Estimates for ideal, clean interfaces

| Compound | Method | Remark | Work of separation W_sep [J/m^2] |
|---|---|---|---|
| Co2FeGa(100) [Fm-3m] on a Co2MnSi(110) [Fm-3m] substrate | surrogate r²SCAN+rVV10 | - | 4.36 |
| Pbcn V2C(110) on I-42d CuGaS2(110) | surrogate r²SCAN+rVV10 | this method failed a lab check: work of separation | 3.11 |
| Ru2Si(010) [Pnma] on a CuBS2(101) [I-42d] substrate | surrogate r²SCAN+rVV10 | this method failed a lab check: work of separation | 2.1 |
| In(101) on top of Nb2O5(110) | surrogate r²SCAN+rVV10 | this method failed a lab check: a work of adhesion's change between two substrates | 0.8 |
| R-3 MgTiO3(0001) on R-3 CaPdF6(01-12) | surrogate r²SCAN+rVV10 | - | 0.77 |
| Sb(0001) on top of RhSi(001) | surrogate r²SCAN+rVV10 | this method has passed no lab check, and failed one on pairs that react | 1.19 |
| Ta2N(10-10) [P-31m] on a Pt2B(0001) [P63/mmc] substrate | surrogate r²SCAN+rVV10 | - | 4.21 |
| P4/mbm YB4(100) on Pm-3m HoRh(111) | surrogate r²SCAN+rVV10 | - | 3.2 |
| ZrC(100) [Fm-3m] on a ZrO2(100) [Pca21] substrate | surrogate r²SCAN+rVV10 | this method failed a lab check: work of separation | 1.9 |
| Pt(001) on top of Cu2O(111) | surrogate r²SCAN+rVV10 | this method failed a lab check: a work of adhesion's change between two substrates | 2.53 |
| InSe(0001) [P63/mmc] on a TiO2(101) [I41/amd] substrate | surrogate r²SCAN+rVV10 | - | 0.28 |
| R-3m Ti5Al2C3(0001) on Fm-3m Li2S(110) | surrogate r²SCAN+rVV10 | this method failed a lab check: work of separation | 1.54 |
| Pd(111) on top of Mo2N(101) | surrogate r²SCAN+rVV10 | this method has passed no lab check, and failed one on pairs that react | 3.69 |
| Hf2S(0001) [P63/mmc] on a KH(100) [Fm-3m] substrate | surrogate r²SCAN+rVV10 | this method failed a lab check: work of separation | 0.63 |
| Ta2B(101) [I4/mcm] on a Cu3Au(100) [Pm-3m] substrate | surrogate r²SCAN+rVV10 | - | 4.05 |
| P63/mmc AuSn(10-10) on R-3m GeSb2Te4(0001) | surrogate r²SCAN+rVV10 | this method failed a lab check: work of separation | 0.47 |
| Fddd BaAu2P4(001) on P63/mmc BaAgP(10-10) | surrogate r²SCAN+rVV10 | - | 1.04 |
| MgPd(110) [Pm-3m] on a CdTe(100) [F-43m] substrate | surrogate r²SCAN+rVV10 | this method failed a lab check: work of separation | 1.07 |
| P6/mmm LaCu2(10-11) on I-42d AgGaSe2(110) | surrogate r²SCAN+rVV10 | this method failed a lab check: work of separation | 1.82 |
| V3Si(110) [Pm-3n] on a LaPd3(110) [Pm-3m] substrate | surrogate r²SCAN+rVV10 | - | 4.26 |
| Nb3Au(100) [Pm-3n] on a TaNi2(112) [I4/mmm] substrate | surrogate r²SCAN+rVV10 | - | 4.59 |
| LaMg(100) [Pm-3m] on a Pd3Te2(110) [Cmcm] substrate | surrogate r²SCAN+rVV10 | - | 3.06 |
| SrBi2Ta2O9(100) [Cmc21] on a CaZrO3(010) [Pnma] substrate | surrogate r²SCAN+rVV10 | - | 1.95 |
| Ti3AlC(100) [Pm-3m] on a SrTl(111) [Pm-3m] substrate | surrogate r²SCAN+rVV10 | - | 1.75 |